Estimates from a network trained on simulations (not first-principles results):

At the ML-DFT-r2SCAN level, the (203) surface of Co2MoAl (P4/mmm) shows an adsorption energy of F by r2SCAN of -1.5 eV.
According to an ML model of the study of adsorption in HSE06 (starting from r2SCAN's structures), a Pt3Ga(101) slab (P4/mbm, #127) has an adsorption energy of CO by HSE06 of -2.0 eV.
At the ML-DFT-r2SCAN level, the (130) surface of Nb2RuSn (Immm) shows an adsorption energy of H by r2SCAN of -1.0 eV.
According to an ML model of the study of adsorption in HSE06 (starting from r2SCAN's structures), the (110) surface of Pb2HfO6 (Pbcn) has an adsorption energy of H2O by HSE06 of -1.1 eV.
According to ML-DFT-r2SCAN, a Sr3VSb3(110) slab (Cmce, #64) has an adsorption energy of H by r2SCAN of -0.1 eV.
According to an ML model of the study of adsorption in HSE06+D4 (starting from r2SCAN's structures), a RaSrHg4As4(100) slab (Amm2, #38) has an adsorption energy of CO by HSE06+D4 of -0.4 eV.
At the ML-DFT-r2SCAN level, a ScBe2(10-13) slab (P6/mmm, #191) shows an adsorption energy of H by r2SCAN of -1.1 eV.
At the ML-DFT-r2SCAN level, an ordered Al0.5Ga0.5P(110) slab (F-43m, #216) shows an adsorption energy of H by r2SCAN of 0.4 eV.